# Surrogate-model predictions for materials that may not exist

| crystal | space group | system | functional | IP [eV] |
|---|---|---|---|---|
| Cs₂Se (cesium selenide) | Fm-3m | (111) slab | ML-DFT (r2SCAN) | 2.74 |
| Be2 Ge1 O1 P1 Te1(22-1) surface | C2/c | - | ML-r2SCAN+rVV10 | 5.18 |
| B1 Cu2 In1 Se4(100) surface | I-42m | - | ML-DFT (r2SCAN) | 4.98 |
| As1 Cd1 K1 O4(0001) surface | R-3 | - | ML-DFT (r2SCAN) | 5.38 |
| C₁₆H₁₆CuN₂O₅(001) surface | P-1 | - | ML-DFT (r2SCAN) | 5.18 |
| LaAgF4 | P-6 | (0001) surface | ML-DFT (r2SCAN) | 6.44 |
| Ga1 Mg1 N1 O1(100) surface | Pca2₁ | - | ML-DFT (r2SCAN) | 5.21 |
| SrNiF₄ (strontium nickel fluoride) | Cmc2₁ | (010) slab | ML-r2SCAN+U | 7.39 |